β-BaO2H2(001)/tetragonal InGaP2(100) [zincblende (110)] interface
functional: ML-r2SCAN+rVV10 with HSE06 band edges
E_v(BaO2H2) - E_v(InGaP2): -2.6 eV

La4Zr4Zn2RuAu7 [Pbcm], (011) facet
functional: ML-r2SCAN meta-GGA
r²SCAN adsorption energy of C: 1.7 eV